# Approximate values from a learned model for real and hypothetical materials

[ML-r²SCAN] Fe2FAl (space group #71): resistivity × MFP, worst axis = 65 ×10⁻¹⁶ Ω m²